Learned estimates of DFT results for real and hypothetical materials (not first-principles results):

[ML-r2SCAN meta-GGA] BaO₆ (barium ozonide) in #52, (011) surface, from the bulk band edges: ionization potential = 5.40 eV